A fitted model's guesses for real and hypothetical materials (not first-principles results).

When oxygen (space group Pnnm, no. 58) is calculated with ML-r2SCAN+rVV10, the cohesive energy with spin-orbit coupling is 3.3 eV/atom.
We ran ML-r2SCAN on Ga₆CoPt (space group Pm3̄, no. 200) and found that its cohesive energy with spin-orbit coupling is 3.6 eV/atom.
When rubidium hexabromoplatinate (space group Fm3̄m, no. 225) is calculated with ML-r2SCAN+rVV10, the cohesive energy with spin-orbit coupling is 2.9 eV/atom.
When La₃AlRu₂Rh₃ (space group P3, no. 143) is calculated with ML-r2SCAN+rVV10, the cohesive energy with spin-orbit coupling is 5.6 eV/atom.
We ran ML-r2SCAN on Sc2Pd4GaAl (space group P-3m1) and found that its cohesive energy with spin-orbit coupling is 4.8 eV/atom.
When Ba6La2As9PdPt12Rh3 (space group Pm) is calculated with ML-r2SCAN, the cohesive energy with spin-orbit coupling is 4.8 eV/atom.
We ran ML-r2SCAN on Ba8CaY7Sn8Au16 (space group C2) and found that its cohesive energy with spin-orbit coupling is 4.1 eV/atom.
When TaNb₃Ru₂ (space group Cmmm, no. 65) is calculated with ML-r2SCAN, the cohesive energy with spin-orbit coupling is 6.8 eV/atom.
When BaCaPtAg (space group R3m, no. 160) is calculated with ML-r2SCAN, the cohesive energy with spin-orbit coupling is 3.6 eV/atom.
We ran ML-r2SCAN+rVV10 on Sr3OTe2 (space group Pnma) and found that its cohesive energy with spin-orbit coupling is 4.5 eV/atom.
We ran ML-r2SCAN on ScCo₂In (space group Fm3̄m, no. 225) and found that its cohesive energy with spin-orbit coupling is 4.1 eV/atom.
When CuIrO2 (space group P21/m) is calculated with ML-r2SCAN, the cohesive energy with spin-orbit coupling is 4.7 eV/atom.